Rough figures, taken from calculations and perturbed at random.

Estimated conduction band offset E_c(Si₀.₇₅Ge₀.₂₅) − E_c(Si₀.₉₃₇₅Sn₀.₀₆₂₅) for the Sn₀.₀₆₂₅Si₀.₉₃₇₅/Ge₀.₂₅Si₀.₇₅ heterojunction on a (001) Si substrate (approximate HSE06 + SOC): about 0.16 eV.
Approximate r2SCAN (Ansatz, relaxing) predicts the ΔE_seg per defect for the Cu Σ5(310) grain boundary with N at interstitial site 1 to be -0.36 eV.
Within the approximate r2SCAN approximation, the interfacial segregation energy relative to bulk In₀.₂₅Ga₀.₇₅N for substitutional Sb on the N site at the In₀.₂₅Ga₀.₇₅N/GaN(0001) interface (at a coverage of 0.71 × 10¹⁴ atoms cm⁻²) takes the value -0.06 eV.
The approximate HSE06 data give the association energy (neutral defects, energy released on pairing) for a nearest-neighbor Pt_Si–Liᵢ pair in silicon as about 1.6 eV.
Within the approximate r2SCAN approximation, the energy of the lowest-lying structure found with net charge -1 and pair distance 4.24 Å, referenced to the closest pair for a nearest-neighbor N_O–Ti_Hf pair in zircon-type hafnium silicate takes the value about 0.6 eV.
For Au migration by the interstitial mechanism in GaP (F-43m, zinc-blende, charge +1), the migration barrier in all three dimensions expected from approximate r2SCAN is 0.48 eV.
The approximate r2SCAN+rVV10 with HSE06 band edges result for the conduction band offset E_c(Ba₂CaWO₆) − E_c(AgAlSe₂) of the tetragonal Ba₂CaWO₆(110)/tetragonal AgAlSe₂(101) heterojunction is about -0.61 eV.
Going by approximate r2SCAN with HSE06 band edges, the p-type SBH for a Mo/AlGaAs₂(001) stack (remark: this method failed a lab check: a barrier's change between two contacts on one III–V crystal; this method failed a lab check: a barrier's change between two nitrides or other such compounds on Si or Ge) should be about 0.57 eV.
Method: approximate HSE06 + SOC; property: ΔSBH for electrons; structure: the Al dopant occupying Si site 1 in layer 1 of an amorphous Ti₀.₅₀(Si,Ge)0.50 contact to Si₀.₅Ge₀.₅ (2 Ge and 2 Si nearest neighbors, sample 13); value: 0.31 eV.
Note that the approximate r2SCAN upper limit of the migration energy for three-dimensional diffusion for diffusion of the Pt_Ru-V_Ru complex in ruthenium is about 2.5 eV.
For the (-1/-2) CTL above the VBM for a nearest-neighbor Ge_Si–Mg_Si pair in β-silicon nitride (remark: Ge_Si–Mg_Si(-2) is lower with its parts further apart), the approximate HSE06 value is 1.0 eV.
Entry for Pb_Ge or Pb_Si at the interface between Si and the Si₀.₇₅Ge₀.₂₅(001) substrate (at a coverage of 0.83 × 10¹⁴ atoms cm⁻²) (remark: the alloy is an ordered stand-in): approximate r2SCAN interfacial segregation energy relative to bulk Si₀.₇₅Ge₀.₂₅ = about -0.03 eV.
The short answer is that the approximate HSE06 association energy (Sr_Hf• + Liᵢ• -> (Sr_Hf–Liᵢ)••, energy released on pairing) for Sr on Hf's site next to interstitial Li in monoclinic HfO2 (P21/c) (remark: the host may rearrange around Sr_Hf–Li_i(+2); a lower state of Sr_Hf–Li_i(+2) may be missing; the host may rearrange around Sr_Hf(+1)) is about 0.07 eV.
System: As for Si in the film (site 1, with 1 Ti and 3 Si as neighbours) at a contact of amorphous Ti0.50Si0.50 on Si, sample 4; functional: approximate HSE06 (VASP, unrelaxed, datasets: semicore, k points: 2); ΔSBH for electrons: -0.1 eV.
The approximate r2SCAN with HSE06 band edges p-type SBH for a Pd₂As/ZnO(101̄0) stack (remark: this method failed its lab check) is about 2.66 eV.
The predicted association energy (F_O• + P_Ge• -> (F_O–P_Ge)••, energy released on pairing) for F on O's site next to P on Ge's site in α-quartz GeO2 (P3121), using approximate HSE06, is -0.82 eV.
The entry for diffusion of the Pt_Ti-V_Ti complex in titanium nitride records the approximate r2SCAN migration barrier in all three dimensions as 4.11 eV.
Evaluating the E_a for diffusion for diffusion of the Au_Pt-V_Pt complex in platinum with approximate r2SCAN gives about 1.53 eV.
